Machine-learning estimates, not calculations

- P-62m Pt2Ge(11-21) on Fm-3m Rh(100): ML-predicted r2SCAN+rVV10 interface separation energy 3.83 J m⁻²
- tetragonal AgAuF4(100) on an orthorhombic ZnGeN2(010) substrate: ML-predicted r2SCAN+rVV10 interface separation energy 1.31 J m⁻²